Formula, Space group, Theory, Remark, Result
orthorhombic Zn2LiBTe4, "Pmc2_1, no. 26", an ML model of an optimally tuned hybrid with spin-orbit coupling, -, estimated band-gap energy 2.51 eV
amorphous Si74Ta26 oxide, -, ML-r2SCAN+rVV10, a learned potential made the glass, energy of formation from the elements -2.97 eV atom⁻¹